Surrogate-model predictions

Within surrogate r2SCAN+rVV10, cubic Rb2O(110) with a cubic LaPt2(110) overlayer (remark: this method failed a lab check: work of separation) is found to have an ideal work of separation (W_sep) of 1.49 J/m^2.
Within surrogate r2SCAN+rVV10, I4/mmm TiAl3(112) on P63/mmc Ti(10-11) is found to have an ideal work of separation (W_sep) of 3.73 J/m^2.